A fitted model's guesses for possibly hypothetical materials (not calculations).

- Na2RuS3 in C2/c, No. 15, (111) face, from the bulk band edges: ML-r2SCAN ionisation energy 4.25 eV
- Ba3Al2N4 in P21/c, No. 14, (010) face, from the bulk band edges: ML-r2SCAN ionisation energy 1.85 eV
- CuGaSe2 in Pna21, No. 33, (010) face, from the bulk band edges: ML-r2SCAN+rVV10 ionisation energy 5.10 eV
- CPtO2 in C2/m, (100) surface, from the bulk band edges: ML-HSE06 ionisation energy 6.15 eV